Rough figures, taken from calculations and perturbed at random.

Entry for LaOBr on LaOCl (remark: this method failed a lab check: barrier for holes): approximate r2SCAN+rVV10 with HSE06 band edges VBO (LaOCl − LaOBr) = about 0.2 eV.
System: Ge_Ga or Ge_In at the In$_{0.5}$Ga$_{0.5}$P/GaAs(001) interface (1.56×10¹⁴ cm⁻²); functional: approximate DFT-HSE06; ΔE$_{seg}$ (GaAs bulk → interface): about 0.0 eV.
If you need the pair binding energy (neutral defects, positive if bound) for As on Si's site next to vanadium (V, which isn't a vacancy) on Si's site in 4H-SiC (P63mc), approximate DFT-HSE06 gives 1.3 eV.
System: a Si atom occupying a Hf lattice site neighboring an Y atom occupying a Hf lattice site in HfO$_2$ (Pca2$_1$, #29); functional: approximate DFT-HSE06; metastable (-2/-3) defect level below the bottom of the conduction band: about 1.1 eV.
Property: φ$_{Bn}$; system: R-3m PdCoO2(01-12) on R-3 ScCl3(0001) (remark: this method failed a lab check: a barrier's change between two metals on one substrate); approximate r2SCAN+rVV10 with HSE06 band edges value: about 0.8 eV.
